Approximate values: calculated results with some random noise added.

Modelling Ti_i diffusion in fluorite-type CaF2 (q = +2, unpaired electrons: 2) with approximate r2SCAN, one finds that the migration energy (E_m) for three-dimensional transport is about 3.2 eV.
Next is Sb migration by the interstitial mechanism in ZnSe (F-43m, zinc-blende, charge +3), where approximate r2SCAN puts the migration energy (E_m) for three-dimensional transport at about 0.38 eV.
The approximate r2SCAN number for the migration energy (E_m) for three-dimensional transport of N_i diffusion in bixbyite Sc2O3 (q = +3) is 0.08 eV.
Q: What is the approximate r2SCAN migration energy (E_m) parallel to [0 0 1] for Zn_i diffusion in zircon-type ZrSiO4 (q = +2)? A: about 0.11 eV.
In approximate HSE06, the (0 0 1) in-plane migration barrier associated with He migration by the interstitial mechanism in MoS2 (P63/mmc, bulk 2H, charge 0) is 1.38 eV.
In the approximate HSE06 description of Ta_i diffusion in zinc-blende BN (q = +2, unpaired electrons: 1), the migration energy (E_m) for three-dimensional transport is about 2.0 eV.
Approximate r2SCAN | N_i diffusion in zinc-blende ZnS (q = +1, unpaired electrons: 2) (remark: If the spin changes on the way, to 0 unpaired electrons, the barrier in r2SCAN could be as low as 1.32 eV; If the spin changes on the way, to 0 unpaired electrons, the barrier in HSE06 could be as low as 1.35 eV; In r2SCAN, in the smaller cell, this record's own spin lies at only 1.59 eV at the highest saddle of the path with 0 unpaired electrons) | migration energy (E_m) for three-dimensional transport | about 2.13 eV
